Surrogate-model predictions

crystal, method, remark, ideal work of separation [J/m2]
Sr(001)/baddeleyite-type HfO₂(001), ML-estimated r2SCAN+rVV10, this method failed a lab check: a work of adhesion's change between two substrates, 1.44
hexagonal YB₂(10-11) covered by cubic YB₁₂(110), ML-estimated r2SCAN+rVV10, -, 3.65
Mg(0001)/polar orthorhombic hafnia-type HfO₂(210), ML-estimated r2SCAN+rVV10, this method failed a lab check: a work of adhesion's change between two substrates, 1.15
monoclinic ScTaO₄(010) covered by body-centered cubic Nb(110), ML-estimated r2SCAN+rVV10, this method failed a lab check: work of separation, 1.82
orthorhombic InS(100) covered by face-centered cubic Rh(110), ML-estimated r2SCAN+rVV10, this method failed a lab check: work of separation, 2.34
orthorhombic YGe₃(010) covered by Cu3Au-type NbIr₃(111), ML-estimated r2SCAN+rVV10, -, 3.99
face-centered cubic Th(110) covered by orthorhombic MoP₂(010), ML-estimated r2SCAN+rVV10, -, 3.03
tetragonal TeO₂(110) covered by tetragonal Ta₅Si₃(110), ML-estimated r2SCAN+rVV10, this method failed a lab check: work of separation, 3.57